Rough figures, taken from calculations and perturbed at random

Within approximate HSE06, a complex of Zr in place of one Hf atom and a Zr_Hf substitution in monoclinic HfO2 (P21/c) is found to have a Fermi-level-dependent binding energy at the host's own trapped hole's level of -0.15 eV.

A defect pair of fluorine on the carbon site and vanadium on the silicon site in 4H-SiC was studied in approximate HSE06, where its pairing energy (F_{C}^+1 + vanadium_{Si}^-1 → (F_{C}–vanadium_{Si})^0, positive = bound) equals 1.43 eV.

Within approximate r2SCAN, interstitially diffusing Cu [+1] in ZrO2 (tetragonal) (remark: r2SCAN's barrier changed by -1.79 eV from the smaller supercell to the larger, so it may not be converged in the cell's size; With this defect the whole of the smaller supercell can distort from the tetragonal structure, and fall in r2SCAN by 0.7 eV; The lowest form's or the saddle's largest moves, in the smaller cell and then in HSE06, add up to over 0.8 Å, so HSE06's value is less sure) is found to have an energy barrier for diffusion (excluding formation) (in all three dimensions) of 1.69 eV.